Estimated by a model fitted to DFT

Task: estimate the ML-estimated r²SCAN+rVV10 result for a Fe(100)/AlB2-type YSi2(11-20) stack.
Answer: work of separation (WoS) 3.5 J/m2

Task: estimate the ML-estimated r²SCAN+rVV10 result for the Ca(001)/anti-CdI2-type Nb2C(01−12) interface (remark: this method has passed no lab check, and failed one on pairs that react).
Answer: interfacial cleavage energy 1.94 J/m2

Task: estimate the ML-estimated r²SCAN+rVV10 result for a V2B3(010)/BeSiN2(010) stack (remark: this method failed a lab check: work of separation).
Answer: work of separation (WoS) 2.76 J/m2

Q: What does ML-estimated r²SCAN+rVV10 give for a LiF(100)/Ca3V2O8(100) stack?
A: The work of separation (WoS) is 0.54 J/m2.

Q: What does ML-estimated r²SCAN+rVV10 give for a Ca2GeO4(010)/CuBSe2(101) stack?
A: The work of separation (WoS) is 1.2 J/m2.

Task: estimate the ML-estimated r²SCAN+rVV10 result for the Tl(0001)/anti-rutile-type Ti2N(101) interface (remark: this method has passed no lab check, and failed one on pairs that react).
Answer: interfacial cleavage energy 1.82 J/m2

Task: estimate the ML-estimated r²SCAN+rVV10 result for a CoPt(100)/Hf5Ge3(10-10) stack.
Answer: work of separation (WoS) 4.74 J/m2

Q: What does ML-estimated r²SCAN+rVV10 give for Pd(001) on Ta-ended TaN(10−11) (tungsten carbide structure) (remark: this method has passed no lab check, and failed one on pairs that react)?
A: The interfacial cleavage energy is 5.15 J/m2.

Task: estimate the ML-estimated r²SCAN+rVV10 result for P42/mnm SnO2(100) on Pnma SrHfO3(001).
Answer: work of separation (WoS) 2.73 J/m2

Task: estimate the ML-estimated r²SCAN+rVV10 result for a Ti(0001)/Lu(10-10) stack.
Answer: work of separation (WoS) 3.34 J/m2

Task: estimate the ML-estimated r²SCAN+rVV10 result for a Tc(10-11)/Cu2HgSiSe4(010) stack (remark: this method failed a lab check: work of separation).
Answer: work of separation (WoS) 2.19 J/m2

Task: estimate the ML-estimated r²SCAN+rVV10 result for a Sc2C(0001)/LaSn3(100) stack.
Answer: work of separation (WoS) 2.55 J/m2

Q: What does ML-estimated r²SCAN+rVV10 give for Cmcm TaB(111) on I4/mcm Mo2B(001)?
A: The work of separation (WoS) is 5.68 J/m2.

Task: estimate the ML-estimated r²SCAN+rVV10 result for Cmcm CaPtO3(010) on Fm-3m PbS(111).
Answer: work of separation (WoS) 2.31 J/m2

Q: What does ML-estimated r²SCAN+rVV10 give for an YbHg(110)/InGaSb2(100) [zincblende (110)] stack (remark: this method failed a lab check: work of separation)?
A: The work of separation (WoS) is 1.51 J/m2.

Q: What does ML-estimated r²SCAN+rVV10 give for a FeS2(100)/Sr2TiO4(001) stack?
A: The work of separation (WoS) is 0.77 J/m2.

Q: What does ML-estimated r²SCAN+rVV10 give for P21/m Nb2Se3(10-1) on F-43m CuBr(110) (remark: this method failed a lab check: work of separation)?
A: The work of separation (WoS) is 0.29 J/m2.

Task: estimate the ML-estimated r²SCAN+rVV10 result for the Na(110)/molybdenum disilicide-type MoSi2(001) interface (remark: this method has passed no lab check, and failed one on pairs that react).
Answer: interfacial cleavage energy 1.45 J/m2

Q: What does ML-estimated r²SCAN+rVV10 give for Immm V3B4(001) on I41/amd WB(112)?
A: The work of separation (WoS) is 5.46 J/m2.

Q: What does ML-estimated r²SCAN+rVV10 give for a Cr3Si(100)/TaIr3(100) stack?
A: The work of separation (WoS) is 5.23 J/m2.

Task: estimate the ML-estimated r²SCAN+rVV10 result for an YZn(100)/Pd20Te7(11-20) stack.
Answer: work of separation (WoS) 3.57 J/m2

Task: estimate the ML-estimated r²SCAN+rVV10 result for an Au(100)/SrAg5(10-10) stack.
Answer: work of separation (WoS) 2.44 J/m2

Q: What does ML-estimated r²SCAN+rVV10 give for a Pb(111)/Cu2O(111) stack (remark: this method failed a lab check: work of separation)?
A: The work of separation (WoS) is 1.21 J/m2.

Task: estimate the ML-estimated r²SCAN+rVV10 result for a PtSi(011)/Tl(0001) stack.
Answer: work of separation (WoS) 1.37 J/m2